These notes report only estimates from a machine-learned model of what the named methods would give, not calculations or measurements. Some random noise has been added.

Modelling NiAl(110) on C40-type VSi2(11-21) with Cl impurities at 1.0e15 cm⁻² where the two meet (remark: not checked against measurements) with ML-predicted r2SCAN, one finds that the relaxed work of separation (impurity left on the energetically preferred surface) is 0.58 J/m².
For Ru(0001) on Pd-ended PdCoO2(0001) (delafossite structure) with S at an areal density of 6.3 nm^-2 between them (remark: not checked against measurements), ML-predicted r2SCAN gives the relaxed work of separation (cost per unit area of detaching the film, with the impurity on the more favourable face) as 2.38 J/m2.
The entry for SrF2(111) (fluorite structure) coated with Cr(110), with an amount of S equivalent to 3/4 ML at the boundary (remark: not checked against measurements) records the ML-predicted r2SCAN work of separation as 0.16 J/m².
When the Ni(111)/baddeleyite-type HfO2(001) boundary decorated with 7.6 atoms/nm² of Si (remark: not checked against measurements) is treated with ML-predicted r2SCAN, the relaxed work of adhesion is about 1.3 J/m2.
Property: relaxed separation work; system: an overlayer of Au(111) on α-MoB-type MoB(112) with an amount of F equivalent to 1/3 ML at the buried interface (remark: not checked against measurements); ML-predicted r2SCAN value: 1.0 J/m2.
In the case of the Au(111)/Pd-ended delafossite-type PdCoO2(0001) boundary decorated with N at a coverage of 0.43 ML (remark: not checked against measurements), the work of adhesion (energy per area to part the interface into relaxed surfaces, leaving the impurity where the energy is lower) from ML-predicted r2SCAN is about 0.94 J/m².
The ML-predicted r2SCAN data give the work of separation (relaxed, with the impurity staying on whichever surface gives the lower energy) for the In(101)/HfC(110) (rock salt structure) interface with S at a coverage of 1.05 ML (remark: not checked against measurements) as about 0.6 J/m².
In this work, the relaxed work of adhesion for TiN(001) on B-ended CuAl2-type Ta2B(001) with C at 0.12 monolayer coverage where the two meet (remark: not checked against measurements) at the ML-predicted r2SCAN level is 1.4 J/m2.
The ML-predicted r2SCAN value of the interfacial work of separation for NiAl(110) bonded to β-YF3-type YF3(010) with 7.2 atoms of C per square nanometre in between (remark: not checked against measurements) is 0.44 J/m2.
Based on ML-predicted r2SCAN+rVV10, the relaxed separation energy per unit area for NaF(001) (rock salt structure) coated with Cr(110), with 0.60 ML of C at the boundary (remark: this method failed a lab check: a work of adhesion's change between two substrates) is estimated at 0.40 J/m2.
The ML-predicted r2SCAN+rVV10 prediction for the relaxed work of adhesion of a film of Y(0001) on Mo-ended Mo2B(001) (CuAl2 structure) with 5.4 S atoms per square nanometre at the interface (remark: this method has passed no lab check, and failed one on pairs that react) is 2.48 J/m².
Q: What is the ML-predicted r2SCAN+rVV10 work of separation (relaxed separated slabs minus the joined interface, per unit area, with the impurity on its preferred side) for the Ca(001)/rhenium diboride-type ReB2(11-20) interface after the addition of F at a coverage of 0.62 ML (remark: this method has passed no lab check, and failed one on pairs that react)? A: 2.90 J/m².
The value we adopt for the ML-predicted r2SCAN relaxed separation work of K(110) on Ti-ended Ti2AlN(0001) (211 MAX structure) with 2.6 B atoms per square nanometre where the two meet (remark: not checked against measurements) is about 1.09 J/m².
The ML-predicted r2SCAN+rVV10 data give the relaxed separation work for Cu(001) on V-ended 211 MAX-type V2AlC(0001) with a sheet density of 3.0e14 N atoms per cm² trapped beneath the film (remark: this method has passed no lab check, and failed one on pairs that react) as 3.5 J/m².
